At the ML-r²SCAN+rVV10 with HSE06 band edges level, a H interstitial defect (H_i) in monoclinic ordered Mo0.5W0.5SO in No. 8 (growth conditions most conducive to defect formation) (remark: further charges may be stable) shows a formation energy (EF = Eg/2) of 1.66 eV. According to ML-r²SCAN+U+rVV10 and HSE06, hexagonal rubidium calcium chloride (RbCaCl3) in No. 194 has a high-frequency dielectric constant of 2.52.